Surrogate-model predictions

ML-estimated r2SCAN+rVV10 run on Fm-3m NbC(100)/P63mc BeO(10-10) interface (remark: this method failed a lab check: work of separation) finished: work of separation per unit area = 0.71 J/m²
ML-estimated r2SCAN+rVV10 run on Fd-3m Ca2Ta2O7(110)/Fm-3m LiI(110) interface finished: work of separation per unit area = 0.46 J/m²
ML-estimated r2SCAN+rVV10 run on P213 PtAl(111) on P63/m Nb3Se4(11-20) finished: work of separation per unit area = 1.37 J/m²
ML-estimated r2SCAN+rVV10 run on interface between Al(001) and IrO2(100) (rutile type) (remark: this method has passed no lab check, and failed one on pairs that react) finished: interface separation energy = 4.82 J/m²
ML-estimated r2SCAN+rVV10 run on P21/m Ir4Si5(001)/Pnma TlF3(010) interface (remark: this method failed a lab check: work of separation) finished: work of separation per unit area = 3.52 J/m²
ML-estimated r2SCAN+rVV10 run on Fd-3m LuRh2(111)/Fm-3m HfO2(110) interface (remark: this method failed a lab check: work of separation) finished: work of separation per unit area = 2.19 J/m²
ML-estimated r2SCAN+rVV10 run on Pnnm NiSb2(010) on C2/m Nb6C5(11-1) finished: work of separation per unit area = 2.27 J/m²
ML-estimated r2SCAN+rVV10 run on Fd-3m Ti2C(100)/Fd-3m Pd13Te3(100) interface finished: work of separation per unit area = 4.23 J/m²
ML-estimated r2SCAN+rVV10 run on P4/nmm Ta2Se(001)/Pm-3m HfRu(100) interface finished: work of separation per unit area = 2.5 J/m²
ML-estimated r2SCAN+rVV10 run on P42/nmc ZrO2(001)/R-3m SrCeN2(10-14) interface finished: work of separation per unit area = 1.55 J/m²
ML-estimated r2SCAN+rVV10 run on interface between CuAu(101) and Mo-terminated Mo3Si(110) (A15 type) (remark: this method has passed no lab check, and failed one on pairs that react) finished: interface separation energy = 3.42 J/m²
ML-estimated r2SCAN+rVV10 run on Pm-3m ZrRh3(111) on P6/mmm YCo5(0001) finished: work of separation per unit area = 4.33 J/m²